Surrogate-model predictions for materials that may not exist:

| compound | method | free energy change per solute atom on segregation from the bulk to grain boundaries [eV] |
|---|---|---|
| Ru in the Mo matrix (T = 600 K) | ML-r²SCAN | -0.95 |
| Te in the Ru matrix (T = 900 K) | ML-r²SCAN | -0.99 |
| Ni in the Ru matrix (T = 850 K) | ML-r²SCAN | -0.38 |
| Sn in Ru at 900 K | ML-r²SCAN | -0.68 |
| Sb in the Cu matrix (T = 450 K) | ML-r²SCAN | -0.75 |
| Pd in the W matrix (T = 550 K) | ML-r²SCAN | -1.51 |
| P in Cu at 550 K | ML-r²SCAN | -0.87 |
| Al in W at 650 K | ML-r²SCAN | -0.55 |
| I in Cu at 400 K | ML-r²SCAN | -1.32 |
| In in the Ni matrix (T = 650 K) | ML-r²SCAN | -0.73 |
| Nb dissolved in Co (hcp) at 600 K | ML-r²SCAN | -0.49 |
| Sb dissolved in Co (hcp) at 550 K | ML-r²SCAN | -0.60 |